Estimated by a model fitted to DFT

P63/m Nb3Se4(10-10) on P63mc CdS(11-20)
functional: estimated r²SCAN+rVV10
remark: this method failed a lab check: work of separation
interfacial work of separation: 0.81 J m-2

hexagonal WC(10-10)/monoclinic La2Si2O7(100) junction
functional: estimated r²SCAN+rVV10
remark: this method failed a lab check: work of separation
interfacial work of separation: 0.66 J m-2